| Formula | Symmetry | Method | Double refraction for 589 nm light |
|---|---|---|---|
| NaNp₂Se₆Tl₃ | C2/m, monoclinic | ML-r2SCAN+rVV10 shifted to the HSE06 gap | 0.32 |
| Se9H6Cu3O9 | P21/m | ML-r2SCAN+rVV10 shifted to the HSE06 gap | 0.30 |
| sodium hexafluorostannate(IV) (Na₂SnF₆) | P321, trigonal | ML-r2SCAN shifted to the HSE06 gap | 0.0055 |
| C₄N₅O | P2₁/c, monoclinic | ML-r2SCAN+rVV10 shifted to the HSE06 gap | 0.61 |
| Cl₂H₈N₄Zn | P4/mmm, tetragonal | ML-r2SCAN+rVV10 shifted to the HSE06 gap | 0.041 |
| Po₂Rb₃S₂Ta | Fmm2, orthorhombic | ML-r2SCAN+rVV10 shifted to the HSE06 gap | 0.41 |
| Li₂O₄PbSi | Pmn2₁, orthorhombic | ML-r2SCAN shifted to the HSE06 gap + SOC | 0.040 |
| BaNi₄O₁₇P₄Ti | P42₁2, tetragonal | ML-r2SCAN shifted to the HSE06 gap | 0.0169 |
| MnNbO₆Sr₂ | P2₁/c, monoclinic | ML-r2SCAN+U shifted to the HSE06 gap | 0.132 |
| AlCuO₄Si | R3c, rhombohedral | ML-r2SCAN shifted to the HSE06 gap | 0.0158 |
| Ca10Al6Hf13N30 | P1 | ML-r2SCAN shifted to the HSE06 gap | 0.154 |
| Zn8Al15BO32 | R-3m | ML-r2SCAN shifted to the HSE06 gap | 0.0071 |
| BaTa2N4 | Cc | ML-r2SCAN shifted to the HSE06 gap | 0.096 |
| F₆Na₂Pd | P4₂/mnm, tetragonal | ML-r2SCAN shifted to the HSE06 gap | 0.0241 |
| CuErO₃Th | Pnma, orthorhombic | ML-r2SCAN shifted to the HSE06 gap | 1.00 |
| F₆MgMn | P3̄1c, trigonal | ML-r2SCAN shifted to the HSE06 gap | 0.0083 |